Learned estimates of DFT results for possibly hypothetical materials

Ca$_3$(SO$_4$)$_3$·2H$_2$O (No. 5) was studied in ML-r²SCAN, where its estimated band gap equals 6.56 eV. Within ML-r²SCAN, Ba$_3$Ga$_9$Ir$_5$SbTe$_2$ (No. 157) is found to have an estimated band gap of 0.00 eV. Within ML-r²SCAN, GaIr$_6$Sc$_5$ (No. 71) is found to have an estimated band gap of 0.00 eV. La4Rh2Pd (I-42d) was studied in ML-r²SCAN, where its estimated band gap equals 0.00 eV. Ni6RhPd (P4/mmm) was studied in ML-r²SCAN, where its estimated band gap equals 0.00 eV. Within ML-r²SCAN+rVV10, HfO$_5$SbY (No. 12) is found to have an estimated band gap of 2.53 eV. AlPdY$_4$ (No. 15) was studied in ML-r²SCAN, where its estimated band gap equals 0.00 eV. Gd$_3$HgTe$_4$ (No. 166) was studied in ML-r²SCAN, where its estimated band gap equals 0.00 eV. Within ML-r²SCAN+rVV10, AsFO$_4$Ra$_2$ (No. 2) is found to have an estimated band gap of 4.60 eV. Ga$_3$La$_2$Rh$_2$ (No. 12) was studied in ML-r²SCAN, where its estimated band gap equals 0.00 eV. HgCaBe3Se5 (Cc) was studied in ML-r²SCAN, where its estimated band gap equals 2.27 eV. InMg$_4$Zr$_5$ (No. 123) was studied in ML-r²SCAN, where its estimated band gap equals 0.00 eV. CGaMnNb (No. 71) was studied in ML-r²SCAN, where its estimated band gap equals 0.00 eV. AsClHg$_3$S$_4$ (No. 51) was studied in ML-r²SCAN, where its estimated band gap equals 1.81 eV. CsLiS$_3$Th (No. 63) was studied in ML-r²SCAN+rVV10, where its estimated band gap equals 3.18 eV. Sr5Be2AlCuRu2 (I4/mmm) was studied in ML-r²SCAN, where its estimated band gap equals 0.00 eV.